Within ML-r2SCAN, Co1 Ga8 Y2(221) in P4/mmm is found to have a work function of 3.99 eV.
Within ML-r²SCAN+rVV10, rhombohedral Th3N4(0001) grown on trigonal La2O3(0001) (remark: this method failed a lab check) is found to have a work of separation of 1.89 J/m².
Within ML-r2SCAN, Si3 Th1 Ti1(10-14) in P6_3/mmc is found to have a surface energy of 1.57 J/m².
Bi6 Ir1 Pt1(10-1) in C2/m was studied in ML-r2SCAN, where its work function equals 4.19 eV.
A Sc_Mg center in Cd1 Mg2 Te5 Zn2 in I-4m2 was studied in ML-r²SCAN+rVV10 with HSE06 band edges (remark: further charges may be stable), where its transition level above valence band (0/-1) equals 2.35 eV.
Within ML-HSE06, Ga1 Li1 Mg1 N2 in I-4m2 is found to have an estimated band gap of 2.97 eV.
the monoclinic HgCdO2(100)/cubic KBr(110) heterointerface was studied in ML-r²SCAN+rVV10 with HSE06 band edges, where its valence offset (film less substrate) equals 0.94 eV.
Mn5Ga2O8 in Imma was studied in ML-r2SCAN, where its estimated band gap equals 0.56 eV.